{"formula": "MgGeSbAs", "sg": "Cc", "xc": "ML-HSE06 with spin-orbit coupling where it matters, averaged at 300 K, over all directions", "avg. m_h* at the HSE06 level [mₑ]": 0.275}
{"formula": "ordered Ba4MgSb2Te0.5S1.5", "sg": "C2/c, no. 15", "xc": "ML-r2SCAN+rVV10", "hole effective mass m_h* [mₑ]": 0.99}
{"formula": "magnesium cadmium zinc oxide (MgCdZnO3)", "sg": "Cmc21, no. 36", "xc": "ML-r2SCAN", "hole effective mass m_h* [mₑ]": 2.35}
{"formula": "GeH2K", "sg": "C2, no. 5", "xc": "ML-r2SCAN+rVV10", "hole effective mass m_h* [mₑ]": 1.25}
{"formula": "CdP8SiSr4", "sg": "P21/m, no. 11", "xc": "ML-r2SCAN+rVV10", "hole effective mass m_h* [mₑ]": 0.92}
{"formula": "HfO9SeWZn", "sg": "P-1, no. 2", "xc": "ML-r2SCAN", "hole effective mass m_h* [mₑ]": 4.6}
{"formula": "C14H15ClO2", "sg": "Cmmm, no. 65", "xc": "ML-r2SCAN+rVV10", "hole effective mass m_h* [mₑ]": 7.2}
{"formula": "SnSiS4", "sg": "I-4", "xc": "ML-r2SCAN", "hole effective mass m_h* [mₑ]": 1.76}